Estimates, from a fitted model

For each compound: ML-estimated formation enthalpy [eV/at.]; ML-estimated volume per atom [Å³]; ML-estimated coefficient of linear thermal expansion [10⁻⁶/K]
rubidium chloride (RbCl2): -1.50, 33.0, 41.9
intermetallic LaYb: -0.04, 39.9, 14.5
intermetallic ScLi2: 0.02, 22.4, 29.5
KRbO (Cmce): -1.25, 23.1, 29.2
AuGe4: 0.05, 19.08, 16.4
chromium iron oxide (Cr1.47Fe0.53O3): -2.20, 9.93, 8.0
silver titanium telluride (AgTi3Te6): -0.70, 26.2, 14.5
copper iron oxide (Cu0.3Fe0.7O): -1.40, 10.88, 8.9